Estimates, from a fitted model

For each compound: ML-estimated band gap [electronvolts]; ML-estimated average atomic volume [Å³]; ML-estimated melting point [kelvins]; ML-estimated heat of formation [eV/atom]
Na₃Cd₀.₉₅Zn₀.₀₅SbSe₄ is 2.07 26.4 930 -0.86
ZnSc₄Sb₄S is 0.58 24.5 1600 -1.03
SrZnAs₂O₇ is 4.52 13.35 1300 -2.00
Cu0.2298K0.5362Ag0.257In1.008Te1.969 is 1.06 33.3 910 -0.56
V₀.₂₆Mo₀.₇₄O₂ is 0.67 10.64 1700 -2.16
Sr₃MgTa₂O₉ [P-3m1, trigonal] is 4.46 12.83 2300 -3.33
ZnCu₁.₃₉Ag₀.₆₁SnSe₄ [I-4, tetragonal] is 0.96 23.8 1100 -0.46
EuSiHgSe₄ is 2.16 26.9 1100 -1.04
K₂SrAs₄O₁₂ [I-4, tetragonal] is 4.71 15.52 1100 -1.90
Ba₀.₀₅Sr₀.₉₅La₂Nb₂O₉ is 4.08 14.09 1900 -3.40
La4CdO7 is 4.39 16.10 2100 -3.33
BaLi₆Sn₂GeS₁₀ is 2.71 21.8 1100 -1.20
Ho3SiSe6Cl is 2.19 23.9 1500 -1.69
Cs0.05K0.95NiCl3 is 3.32 24.0 920 -1.55
Sr₃Ho₂(PSe₄)₄ is 2.07 26.7 1100 -1.10
Na₂CaV₃.₉₅Sn₀.₀₅O₁₂ is 2.88 14.45 1100 -2.53
In2Bi3Te7F is 0.48 31.1 870 -0.45
Ba₃Ho₁.₉₄Pr₀.₀₆P₄S₁₆ [Pbcn, orthorhombic] is 3.29 24.8 1300 -1.38
CsDy₂Ag₃S₅ is 2.35 23.8 1400 -1.36
Na₀.₈₅H₀.₁₅ErS₂ is 3.72 21.8 1700 -2.02
Rb₂Eu₃MnSiSe₇ is 1.86 29.7 1300 -1.61
Bi₀.₈₅Dy₀.₁₅VO₄ is 2.67 13.80 1300 -2.12
YbMg₀.₄Zn₁.₆P₂ is 1.07 19.37 1600 -0.91
Zn0.3Hg0.7Te is 0.28 31.9 1000 -0.27